Machine-learning estimates, not calculations

We ran surrogate HSE06 on the Sr_Hf-Be_i pair in monoclinic HfO2 (P21/c) and found that its Fermi-level-dependent binding energy at mid-gap is 1.34 eV.
When a complex of scandium on the gallium site and interstitial copper in wurtzite GaN is calculated with surrogate HSE06 (remark: shallow levels aren't counted), the thermodynamic +1/-1 level above the valence band is 3.08 eV.